# Estimates from a network trained on simulations (not calculations)

At the ML model of a dielectric-dependent hybrid with spin–orbit coupling level, the La0.5Y0.5LuO3/SrZr0.5Hf0.5O3 heterojunction (substrate: LaInO3(001)) (remark: this method failed a lab check) shows a CBM of SrZr0.5Hf0.5O3 relative to La0.5Y0.5LuO3 of -1.27 eV.
According to ML-r2SCAN+rVV10 with HSE06 band edges, the tetragonal Ca4As2O(001)/cubic Lu2O3(110) interface has a VBM of Ca4As2O relative to Lu2O3 of 3.41 eV.
According to ML-r²SCAN, Bi1 N1 Ti2 Zn1 (space group P4/mmm) (remark: without LO-TO splitting) has a highest optical phonon frequency at Γ of 520 cm^-1.
According to ML-r²SCAN, a (112) slab of B3 Ta2 Ti1 (space group Cmcm) has a surface energy σ of 3.42 J m-2.
At the ML-r2SCAN+rVV10 level, monolayer GeSe on Cu(110) shows a W_ad (unrelaxed) of 1.83 J m-2.
According to ML-HSE, a (10-14) slab of C1 N2 Sr1 (space group R-3c) (from the bulk band edges) has an IP of 5.33 eV.
According to ML-HSE, a (111) slab of Mg1 S2 (space group Pa-3) (from the bulk band edges) has an IP of 6.52 eV.
At the ML-r²SCAN level, the Al–Zn antisite pair in Al4 Y5 Zn1 (space group P4/mmm) (charge: 0) shows a close anti-site pair energy of 0.15 eV.
According to ML-r2SCAN+rVV10, CuAu(101)/AlN(11−20) (wurtzite type) (remark: this method failed a lab check) has an interface separation energy of 1.62 J m-2.
At the ML-r2SCAN+rVV10 level, double-layer ReSeS (remark: this method failed a lab check) shows a separation energy per unit area of 0.333 J m-2.
According to ML-r²SCAN, HfTiIr6 (space group P4/mmm) has a bulk modulus B of 308 GPa.
According to ML-r²SCAN, Hf4 Mn4 N1 Na1 O1 Rb1 (space group P2/m) has a bulk modulus B of 53 GPa.
According to ML-r²SCAN, Ca4 O9 Ru2 (space group P21/c) has a ΔH_f of -2.36 eV per atom.
According to ML-r2SCAN+rVV10, Pna21 ZnGeN2(010) on Fd-3m Sn(100) (remark: this method failed a lab check) has a work of separation per unit area of 1.36 J m-2.
According to ML-r2SCAN+rVV10, amorphous Hf74Ni16Zr5Bi5 oxide (remark: a learned potential made the glass) has an energy of formation from the elements of -3.43 eV per atom.
At the ML-r2SCAN+rVV10 level, chalcopyrite AgAlTe2(103) with a tetragonal Ta2Si(101) overlayer (remark: this method failed a lab check) shows a work of separation per unit area of 2.05 J m-2.
According to ML-r²SCAN, a (11-1) slab of O1 Pb2 Sr6 (space group P21/c) has an IP of 2.40 eV.
At the ML-HSE level, Al1 Cr1 Mg2 Na1 O12 Si3 (space group P1) shows a predicted bandgap of 3.31 eV.
According to ML-r²SCAN, S4 Sr3 Ta1 (space group P21/c) has a bulk modulus B of 57 GPa.
According to ML-r2SCAN+rVV10, a (01-18) slab of Ce3 Na5 Se8 (space group R-3m) has a vacuum work function of 4.66 eV.
According to ML-r2SCAN+rVV10, monolayer SnSe on Ni(100) has a W_ad (unrelaxed) of 2.90 J m-2.
According to ML-r2SCAN+rVV10, At2 Ca2 Hg1 O2 (space group C2/m) has a hole effective mass of 0.81 m_0.
According to ML-HSE, Ca2 La1 O6 Ta1 (space group R3) has a predicted bandgap of 5.90 eV.
At the ML-r²SCAN level, a (20-1) slab of B2 S3 (space group C2/m) shows a surface energy σ of 0.05 J m-2.